Calculated results with some random noise added

When the Ti_Hf–V_O pair in monoclinic HfO2 is calculated with approximate HSE06, the (-/2-) defect level above the top of the valence band is 5.49 eV.
We ran approximate HSE06 on the Al_Si–V_Si pair in zinc-blende SiC (remark: Al_Si–v_Si(+1) can rearrange into a lower defect; Al_Si–v_Si(0) can rearrange into a lower defect; Al_Si–v_Si can rearrange into a lower defect) and found that its (+/0) defect level above the top of the valence band is -0.16 eV.